Estimates for ideal, clean interfaces

We ran ML-estimated r2SCAN+rVV10 on P-62m TaN(11-20) on Fd-3m Ti2C(100) and found that its work of separation per unit area is 3.16 J m-2.
We ran ML-estimated r2SCAN+rVV10 on P-3m1 SnS2(0001) on Fm-3m Li3Sb(111) and found that its work of separation per unit area is 0.68 J m-2.
When a film of CoAl(110) on SiO$_{2}$(101) (α-cristobalite structure) is calculated with ML-estimated r2SCAN+rVV10 (remark: this method failed a lab check: a work of adhesion's change between two substrates), the interface separation energy is 0.33 J m-2.
When hexagonal Pt$_{2}$B(0001) on top of cubic AlAs(111)A is calculated with ML-estimated r2SCAN+rVV10 (remark: this method failed a lab check: work of separation), the work of separation per unit area is 2.27 J m-2.
We ran ML-estimated r2SCAN+rVV10 on a film of Sc(0001) on ReB$_{2}$(11$\bar{2}$0) (rhenium diboride structure) (remark: this method has passed no lab check, and failed one on pairs that react) and found that its interface separation energy is 4.7 J m-2.
We ran ML-estimated r2SCAN+rVV10 on Fm-3m Rh(110) on Pm-3m ZrIr3(100) and found that its work of separation per unit area is 5.22 J m-2.
We ran ML-estimated r2SCAN+rVV10 on hexagonal TaGe$_{2}$(10$\bar{1}$0) on top of tetragonal Sr$_{4}$As$_{2}$O(001) (remark: this method failed a lab check: work of separation) and found that its work of separation per unit area is 1.62 J m-2.
We ran ML-estimated r2SCAN+rVV10 on Fm-3m Co2MnAl(100) on Im-3m Ta(100) and found that its work of separation per unit area is 4.53 J m-2.
When P-3m1 TiSe2(0001) on Fd-3m LaNi2(111) is calculated with ML-estimated r2SCAN+rVV10, the work of separation per unit area is 1.74 J m-2.
We ran ML-estimated r2SCAN+rVV10 on monoclinic Ta$_{2}$Se$_{3}$(10$\bar{1}$) on top of hexagonal WC(10$\bar{1}$0) and found that its work of separation per unit area is 0.61 J m-2.
We ran ML-estimated r2SCAN+rVV10 on Pm-3m TiRe(110) on Pm-3m PdCu3(110) and found that its work of separation per unit area is 4.34 J m-2.
When orthorhombic AlInN$_{2}$(110) [wurtzite (10-10)] on top of rhombohedral RbNdSe$_{2}$(10$\bar{1}$1) is calculated with ML-estimated r2SCAN+rVV10, the work of separation per unit area is 0.74 J m-2.
When Fddd TiSi2(010) on P63/mmc Nd(0001) is calculated with ML-estimated r2SCAN+rVV10, the work of separation per unit area is 2.6 J m-2.
When cubic V(110) on top of orthorhombic AuSn$_{4}$(010) is calculated with ML-estimated r2SCAN+rVV10, the work of separation per unit area is 2.89 J m-2.
We ran ML-estimated r2SCAN+rVV10 on orthorhombic Sr$_{2}$Si(010) on top of trigonal GaPO$_{4}$(0001) and found that its work of separation per unit area is 2.78 J m-2.
When cubic Cu(110) on top of orthorhombic BaCu$_{2}$Se$_{2}$(001) is calculated with ML-estimated r2SCAN+rVV10 (remark: this method failed a lab check: work of separation), the work of separation per unit area is 2.18 J m-2.